Estimated by a model fitted to DFT

| Compound | Method | Remark | Reversible work per unit area to separate the interface into two free surfaces [J/m2] |
|---|---|---|---|
| rhenium(0001)/Sr-terminated strontium stannate (010) (orthorhombic perovskite structure) | estimated r²SCAN+rVV10 | this method failed a lab check: a work of adhesion's change between two substrates | 1.1 |
| ruthenium aluminide (110)/palladium monosilicide (011) (MnP structure) | estimated r²SCAN+rVV10 | this method has passed no lab check, and failed one on pairs that react | 3.1 |